Approximate values from a learned model (not simulated directly):

Compound  Symmetry  Method  Result
tetragonal Al$_2$BiAs  P$\bar{4}$m2, No. 115  ML-HSE06 with spin-orbit coupling where it matters, averaged at 300 K, over all directions  avg. m$_h$* at the HSE06 level 0.295 mₑ
tetragonal NiZn$_2$F$_6$  P4$_2$/mnm, No. 136  ML-r²SCAN  hole effective mass m$_h$* 6.7 mₑ